# Learned estimates of DFT results for known or invented materials (not calculations)

Within ML-RPBE, the (112) surface plane of MoMn2Ir (I-4m2, No. 119) is found to have a RPBE Ead(OH) of -0.78 eV.

The (112) surface of Pd2HfGe (Cmcm) was studied in ML-RPBE, where its RPBE Ead(CO) equals -0.95 eV.

Within ML-RPBE, the (100) surface of CdZnSe2 (P-4m2) is found to have a RPBE Ead(COOH) of 0.97 eV.

The (10-12) surface plane of Y2Pt12Si7 (P-3, No. 147) was studied in ML-r²SCAN, where its *CH3 adsorption energy ΔE from r2SCAN equals 0.11 eV.

The (011) surface plane of GaW (Pnma, No. 62) was studied in ML-r²SCAN, where its *CO adsorption energy ΔE from r2SCAN equals -1.84 eV.

Within an ML model of the study of adsorption in HSE06 (starting from r²SCAN's structures), the (10-1) surface of Al2Ge2O7 (P-1) is found to have a HSE06 adsorption energy of OH of 1.72 eV.

Within ML-RPBE, the (100) surface plane of Zr3S (Cm, No. 8) is found to have a RPBE Ead(CO) of -2.84 eV.

The (221) surface plane of CsInRu2O7 (P4/mmm, No. 123) was studied in ML-r²SCAN, where its *H2O adsorption energy ΔE from r2SCAN equals -0.91 eV.